These calculated values have been blurred a little, so none is exact.

Based on approximate r2SCAN meta-GGA, the free energy of grain boundary segregation for the Ba impurity in Ag at T = 750 K is estimated at -1.38 eV.
For the Pb impurity in Mo at T = 650 K, the free energy of grain boundary segregation expected from approximate r2SCAN meta-GGA is about -1.38 eV.
Approximate r2SCAN meta-GGA | the Ca impurity in Rh at T = 800 K | free energy of grain boundary segregation | -1.42 eV
Q: What is the approximate r2SCAN meta-GGA free energy of grain boundary segregation for the Tc impurity in Ag at T = 550 K? A: about -0.04 eV.
[approximate r2SCAN meta-GGA] The free energy of grain boundary segregation for the Pt impurity in Co at T = 900 K is -0.37 eV.
For the Zr impurity in Cu at T = 500 K, the free energy of grain boundary segregation expected from approximate r2SCAN meta-GGA is about -1.15 eV.
Here the free energy of grain boundary segregation for the N impurity in Au at T = 650 K is given by approximate r2SCAN meta-GGA as -0.6 eV.
Estimated free energy of grain boundary segregation for the Re impurity in Co at T = 450 K (approximate r2SCAN meta-GGA): -0.55 eV.
We report the approximate r2SCAN meta-GGA free energy of grain boundary segregation for the Sc impurity in Ti at T = 450 K as 0.08 eV.
At the approximate r2SCAN meta-GGA level, the free energy of grain boundary segregation for the Ta impurity in Ir at T = 650 K is -0.04 eV.
The approximate r2SCAN meta-GGA value of the free energy of grain boundary segregation for the O impurity in Rh at T = 500 K is -0.94 eV.
